Estimated by a model fitted to DFT

Ba at the Hf position adjacent to P at the O position in monoclinic hafnia was studied in ML-estimated HSE06, where its association energy (Fermi level at the host's own trapped hole's level, energy cost of separating the pair) equals 1.23 eV.
Within ML-estimated HSE06, Al at the Cu position adjacent to Si at the Cu position in cuprite (copper(I) oxide) is found to have an association energy (neutral pair from neutral constituents, energy cost of separating the pair) of -0.25 eV.
Within estimated HSE06, Ba at the Zr position adjacent to an interstitial Mn atom in m-zirconium dioxide is found to have an association energy (Fermi energy at mid-gap, energy cost of separating the pair) of 1.25 eV.
Within ML-predicted HSE06, S at the O position adjacent to Te at the O position in B1 magnesia is found to have an association energy (Fermi energy at mid-gap, energy cost of separating the pair) of 0.29 eV.
As at the N position adjacent to Si at the Al position in w-aluminum nitride was studied in ML-predicted HSE06, where its association energy (As_N^+1 + Si_Al^+1 -> (As_N–Si_Al)^+2, energy cost of separating the pair) equals -0.31 eV.
Within ML-estimated HSE06, Zn at the Al position adjacent to a native O interstitial in sapphire (aluminum oxide) is found to have an association energy (neutral pair from neutral constituents, energy cost of separating the pair) of 1.16 eV.
Cd on In's site next to Y on Ga's site in InGaZnO4 (P2/m) (an ordered alloy) was studied in ML-estimated HSE06, where its association energy (Cd_In^0 + Y_Ga^0 -> (Cd_In–Y_Ga)^0, energy cost of separating the pair) equals 0.13 eV.
Within ML-HSE06, Mn at the Zr position adjacent to an interstitial C atom in HZO (Pc, no. 7) (an ordered alloy) is found to have an association energy (Mn_Zr^-2 + C_i^-2 -> (Mn_Zr–C_i)^-4, energy cost of separating the pair) of -0.01 eV.
Ca at the Si position adjacent to P at the Si position in α-quartz silicon dioxide (P3221, no. 154) was studied in ML-HSE06, where its association energy (neutral pair from neutral constituents, energy cost of separating the pair) equals 5.99 eV.
Within ML-predicted HSE06, N on P's site next to a vacancy of P in zinc-blende InP (F-43m) is found to have an association energy (N_P^0 + v_P^-1 -> (N_P–v_P)^-1, energy cost of separating the pair) of 0.16 eV.
Nb at the W position adjacent to Ta at the W position in 2H-tungsten disulphide was studied in ML-predicted HSE06, where its association energy (Fermi energy at mid-gap, energy cost of separating the pair) equals -0.67 eV.
Within ML-HSE06, a substitutional Al atom adjacent to a substitutional Pd atom in diamond cubic silicon (Fd-3m, no. 227) is found to have an association energy (Al_Si^-1 + Pd_Si^+1 -> (Al_Si–Pd_Si)^0, energy cost of separating the pair) of 0.91 eV.